Surrogate-model predictions

| Formula | Symmetry | Case | Functional | Remark | Result |
|---|---|---|---|---|---|
| beta-trisilicon tetranitride | P6₃/m | yttrium-carbon pair (Y_Si–C_Si) | estimated HSE06 | - | binding energy (positive if they attract) (C_Si(-2) + Y_Si(-1) → C_Si–Y_Si(-3)) 0.24 eV |
| baddeleyite-type hafnium(IV) oxide | - | vacancy-lutetium pair (Va_Hf–Lu_Hf) | ML-HSE06 | shallow levels aren't counted | transition level above valence band (-3/-5) 2.39 eV |
| wurtzite gallium mononitride | - | fluorine-niobium pair (Fᵢ–Nb_Ga) | ML-predicted HSE06 | shallow levels aren't counted | transition level above valence band (+1/0) 2.47 eV |
| 3C-carborundum | F4̄3m | rhenium-lutetium pair (Re_C–Lu_Si) | estimated HSE06 | - | binding energy (positive if they attract) (Lu_Si(-1) + Re_C(+1) → Lu_Si–Re_C(0)) 1.09 eV |